Estimates from a network trained on simulations for possibly hypothetical materials

formula & functional & remark & V$_{th}$ shift [V] \\
\hline
amorphous SiO2/HfO2 with an oxide layer of 50% Nb and 50% Tm & ML-DFT (r2SCAN) & a learned potential made the glass; this method failed a lab check; the HfO2 is largely crystalline & -0.078 \\